| compound | symmetry | functional | result |
|---|---|---|---|
| Sc4Te4Pt6Se15 | I4/mmm | ML-HSE06 with spin-orbit coupling | estimated energy gap 0.08 eV |
| Ca3P2O8 | P-4m2 | ML-DFT-r2SCAN | formation energy -3.10 eV per atom |